Machine-learning estimates for materials that may not exist

When GdHf₃LaTe₃ (P2₁/m) is calculated with ML-r2SCAN+rVV10, the Im ε_inter at ħω = 5 eV is 9.3.